Estimated by a model fitted to DFT

tetragonal CuAl2 (110) covered by D8m W5Si3 (110) / surrogate r²SCAN+rVV10 / work of separation 3.45 J m⁻²
Tl(0001) on WSi2(101) (molybdenum disilicide structure) / surrogate r²SCAN+rVV10 (remark: this method has passed no lab check, and failed one on pairs that react) / work of separation 1.45 J m⁻²
orthorhombic SrSi6N8 (100) covered by trirutile-type MgTa2O6 (100) / surrogate r²SCAN+rVV10 / work of separation 3.17 J m⁻²
cubic perovskite SrMnO3 (100) covered by cubic Nb3Ge (100) / surrogate r²SCAN+rVV10 (remark: this method failed a lab check: work of separation) / work of separation 4.2 J m⁻²
tetragonal BaHI (001) covered by cubic YbHg (110) / surrogate r²SCAN+rVV10 (remark: this method failed a lab check: work of separation) / work of separation 0.43 J m⁻²
rock-salt ThGe (100) covered by hexagonal Co (10-11) / surrogate r²SCAN+rVV10 / work of separation 3.09 J m⁻²
monoclinic Ni5Ge3 (100) covered by hexagonal WC (10-10) / surrogate r²SCAN+rVV10 / work of separation 4.15 J m⁻²
Pnma YF3(010) on P-3m1 Mg3Sb2(10-11) / surrogate r²SCAN+rVV10 / work of separation 0.47 J m⁻²
cubic PbSe (110) covered by tetragonal Ta5Si3 (110) / surrogate r²SCAN+rVV10 (remark: this method failed a lab check: work of separation) / work of separation 2.36 J m⁻²
P4/mmm CoPt(100) on Fm-3m Cu(111) / surrogate r²SCAN+rVV10 / work of separation 3.65 J m⁻²
orthorhombic Ru5Si3 (010) covered by D0a Cu3Al (001) / surrogate r²SCAN+rVV10 / work of separation 4.21 J m⁻²
Pa-3 CuS2(110) on P63/mmc Nb2GaC(0001) / surrogate r²SCAN+rVV10 / work of separation 4.68 J m⁻²